{"formula": "Hf3Al/amorphous zirconia gate stack", "xc": "ML-r²SCAN", "remark": "a learned potential made the glass", "work of separation W_sep without relaxation [J m-2]": 4.01}
{"formula": "Co3Ti on amorphous SiO2", "xc": "ML-r²SCAN", "remark": "a learned potential made the glass", "work of separation W_sep without relaxation [J m-2]": 1.71}